formula	space group	case	theory	remark	result
ErSi on O-terminated diamond(111)	-	-	ML-r²SCAN with HSE06 band edges	this method failed a lab check; 4f levels left out	n-SBH 3.30 eV
CdSe (cadmium selenide)	No. 216	thulium-on-cadmium substitution (Tm_Cd)	ML-r²SCAN+rVV10 with HSE06 band edges	further charges may be stable; 4f levels left out	trap level Et − Ev (+/0) 1.49 eV
Y6AgGe2S14	P1	-	ML-r2SCAN	-	modulus of rigidity (G) 29.7 GPa
Cs8Zn3CdH16 (cesium zinc cadmium hydride)	No. 1	(10-1)-oriented surface, from the bulk band edges	ML-HSE06	-	E_vac − E_VBM 4.32 eV